Calculated results with some random noise added

## gallium nitride (GaN), Li–Mn complex (Li$_\text{Ga}$–Mn$_\text{Ga}$)
approximate HSE06 results
transition level above valence band (0/-1): 1.37 eV

## α-quartz SiO2 (P3221), S on O's site next to a vacancy of Si
approximate HSE06 results
transition level above valence band (+2/0): 3.5 eV

## zinc-blende boron nitride, Pd$_\text{i}$ migration, q=0
approximate r²SCAN results
migration barrier (in all three dimensions): 2.25 eV

## baddeleyite (zirconia), F–vacancy complex (F$_\text{O}$–V$_\text{Zr}$)
approximate HSE06 results
remark: the host may rearrange around F_O–v_Zr(0); F_O–v_Zr can rearrange into a lower defect; the host may rearrange around v_Zr(-1); v_Zr can rearrange into a lower defect
binding energy (positive if they attract) (F_O(+1) + v_Zr(-1) → F_O–v_Zr(0)): 0.71 eV

## monoclinic hafnium oxide, Ca–Zr complex (Ca$_\text{Hf}$–Zr$_\text{Hf}$)
approximate HSE06 results
remark: the host may rearrange around Ca_Hf–Zr_Hf(0)
transition level above valence band (0/-2): 0.68 eV

## diamond-cubic carbon, vacancy-assisted diffusion of substitutional Ga on C sites, q=-2, unpaired electrons: 1
approximate r²SCAN results
remark: r2SCAN's barrier changed by -0.39 eV from the smaller supercell to the larger, so it may not be converged in the cell's size
migration barrier (in all three dimensions): 8.43 eV

## 4H-SiC (P63mc), As on Si's site next to interstitial C
approximate HSE06 results
binding energy (positive if they attract) (As_Si(+1) + C_i(-2) → As_Si–C_i(-1)): 1.15 eV

## wurtzite AlN (P63mc), Hf on Al's site next to Mg on Al's site
approximate HSE06 results
transition level above valence band (+1/0): 0.5 eV

## ZrSiO4 (I41/amd), Cr migration by the interstitial mechanism, zircon-type, charge +3, unpaired electrons: 3
approximate HSE06 results
migration barrier (along [0 0 1]): 1.52 eV

## IGZO (InGaZnO$_{4}$) (P2/m), Sn–vacancy complex (Sn$_\text{In}$–V$_\text{Zn}$), alloy in an ordered configuration
approximate HSE06 results
remark: Sn_In–v_Zn can rearrange into a lower defect; the host may rearrange around v_Zn(0)
binding energy (positive if they attract) (between neutral defects): 2.09 eV

## HZO (HfZrO$_{4}$) (Pc), N–N complex (N$_\text{O}$–N$_\text{O}$), alloy in an ordered configuration
approximate HSE06 results
transition level above valence band (+2/+1): 2.17 eV

## α-quartz germanium dioxide, Cu$_\text{i}$ migration, q=+2, unpaired electrons: 1
approximate r²SCAN results
migration barrier (along [0 0 1]): 0.7 eV

## A-type lanthanum oxide, Ge–N complex (Ge$_\text{La}$–N$_\text{O}$)
approximate HSE06 results
transition level above valence band (+3/+2): 1.51 eV